Task: estimate the ML-r2SCAN meta-GGA result for Tm<sub>2</sub>Al<sub>4</sub>In<sub>6</sub>C<sub>9</sub> in P6<sub>3</sub>mc.
Answer: mean longitudinal polar phonon 49.8 meV

Task: estimate the ML-r2SCAN+rVV10 and r2SCAN result for Ge<sub>3</sub>SO<sub>8</sub> in P-1.
Answer: mean longitudinal polar phonon 63.5 meV

Task: estimate the ML-r2SCAN meta-GGA result for SrZn<sub>2</sub>F<sub>6</sub> in P-31m.
Answer: mean longitudinal polar phonon 43.3 meV

Q: What does ML-r2SCAN meta-GGA give for NaAg<sub>3</sub>Sc<sub>4</sub>S<sub>8</sub> in R-3m?
A: The mean longitudinal polar phonon is 35.5 meV.

Q: What does ML-r2SCAN meta-GGA give for Hg<sub>2</sub>Ta<sub>2</sub>O<sub>7</sub> in C2/m?
A: The mean longitudinal polar phonon is 53.6 meV.

Task: estimate the ML-r2SCAN meta-GGA result for Ca<sub>2</sub>SiPd<sub>2</sub>Pb<sub>2</sub>O<sub>10</sub> in Pca2<sub>1</sub>.
Answer: mean longitudinal polar phonon 39.6 meV

Q: What does ML-r2SCAN+rVV10 and r2SCAN give for ordered Bi<sub>2</sub>S<sub>1.5</sub>Se<sub>1.5</sub> in R3m?
A: The mean longitudinal polar phonon is 22.9 meV.

Task: estimate the ML-r2SCAN+rVV10 and r2SCAN result for Ta<sub>2</sub>Sb<sub>2</sub>S<sub>9</sub> in P6<sub>3</sub>.
Answer: mean longitudinal polar phonon 28.7 meV

Q: What does ML-r2SCAN meta-GGA give for NaPO4 in Immm?
A: The mean longitudinal polar phonon is 56.2 meV.

Task: estimate the ML-r2SCAN+rVV10 and r2SCAN result for BaCdGa<sub>2</sub>As<sub>2</sub>S<sub>2</sub> in R3m.
Answer: mean longitudinal polar phonon 28.2 meV

Q: What does ML-r2SCAN meta-GGA give for LiInP<sub>2</sub>O<sub>7</sub> in P2<sub>1</sub>?
A: The mean longitudinal polar phonon is 68.1 meV.

Task: estimate the ML-r2SCAN meta-GGA result for LuGaO<sub>3</sub> in Pm-3m.
Answer: mean longitudinal polar phonon 55.4 meV

Task: estimate the ML-r2SCAN meta-GGA result for SrTi<sub>2</sub>F<sub>10</sub> in C2.
Answer: mean longitudinal polar phonon 48.1 meV

Q: What does ML-r2SCAN+rVV10 and r2SCAN give for SrMgSnTe<sub>3</sub> in P2<sub>1</sub>/m?
A: The mean longitudinal polar phonon is 16.5 meV.

Task: estimate the ML-r2SCAN meta-GGA result for RbAsF<sub>4</sub> in P2<sub>1</sub>/c.
Answer: mean longitudinal polar phonon 31.8 meV

Q: What does ML-r2SCAN+rVV10 and r2SCAN give for TlNaTe in Pnma?
A: The mean longitudinal polar phonon is 13.9 meV.

Q: What does ML-r2SCAN+rVV10 and r2SCAN give for K(H<sub>2</sub>)(SH) in Pmc2<sub>1</sub>?
A: The mean longitudinal polar phonon is 35.3 meV.

Task: estimate the ML-r2SCAN meta-GGA result for ordered Ga<sub>0.5</sub>Al<sub>0.5</sub>P in P-4m2.
Answer: mean longitudinal polar phonon 52.7 meV

Task: estimate the ML-r2SCAN meta-GGA result for Tb<sub>3</sub>CuSnS<sub>7</sub> in P6<sub>3</sub>.
Answer: mean longitudinal polar phonon 31.1 meV

Task: estimate the ML-r2SCAN meta-GGA result for LiSr4CuO4(CO3)2 in I-42m.
Answer: mean longitudinal polar phonon 42.4 meV

Task: estimate the ML-r2SCAN+rVV10 and r2SCAN result for CsLiS in P4/nmm.
Answer: mean longitudinal polar phonon 30.9 meV

Q: What does ML-r2SCAN+rVV10 and r2SCAN give for MgZnSe2 in P3m1?
A: The mean longitudinal polar phonon is 34.7 meV.

Q: What does ML-r2SCAN+rVV10 and r2SCAN give for CaCd<sub>2</sub>TeS<sub>2</sub> in Cmc2<sub>1</sub>?
A: The mean longitudinal polar phonon is 30.8 meV.

Task: estimate the ML-r2SCAN meta-GGA result for NaBa<sub>2</sub>Nb<sub>3</sub>O<sub>10</sub> in P4/mmm.
Answer: mean longitudinal polar phonon 64.5 meV